These calculated values have been blurred a little, so none is exact

{"formula": "monoclinic ZrO2", "case": "Al on Zr's site next to interstitial H", "xc": "approximate HSE06", "defect-pair binding energy for Al_Zr(0) + H_i(+1) → Al_Zr–H_i(+1) [eV]": 0.7}
{"formula": "4H-SiC", "case": "beryllium at a silicon site paired with a Ge_Si substitution", "xc": "approximate HSE06", "binding energy of the -1 complex [eV]": 0.45}
{"formula": "InGaZnO4", "sg": "P2/m", "case": "complex of Al in place of one Zn atom and substitutional Hf on the In sublattice, an ordered alloy", "xc": "approximate HSE06", "charge-conserving binding energy for Al_Zn(+1) + Hf_In(+1) → Al_Zn–Hf_In(+2) [eV]": -0.16}
{"formula": "baddeleyite-type HfO2", "case": "single Nb atom replacing Hf as a nearest neighbour of one In atom in place of a host Hf atom", "xc": "approximate HSE06", "binding energy (positive if they attract) (between neutral defects) [eV]": 3.42}
{"formula": "θ-Al2O3", "case": "substitutional silicon on the aluminum sublattice next to silicon on the aluminum site", "xc": "approximate HSE06", "stabilization energy of the pair in Si_Al(-1) + Si_Al(-1) → Si_Al–Si_Al(-2) [eV]": 1.47}